Approximate values from a learned model (not first-principles results).

glassy Si₂₇.₂Al₆.₂Y₂.₉O₅₄.₈N₈.₉ by an ML model of a learned potential => mass per unit volume 2.66 g/cm3
RhAsSe (P2₁, no. 4), As_Rh–Rh_As double antisite, charge: 0 by ML-r2SCAN+rVV10 => antisite pair formation energy (nearby sites) 3.84 eV
Si0.53125Ge0.46875/Ge0.96875Sn0.03125 on Si0.71875Ge0.28125(001) by ML-HSE06+SOC (remark: this method failed a lab check) => conduction band offset (Ge₀.₉₆₈₇₅Sn₀.₀₃₁₂₅ relative to Si₀.₅₃₁₂₅Ge₀.₄₆₈₇₅) 0.19 eV
(010)-oriented SrGaIr₄O₇ surface (Cm, no. 8) by ML-DFT-r2SCAN => work function 4.63 eV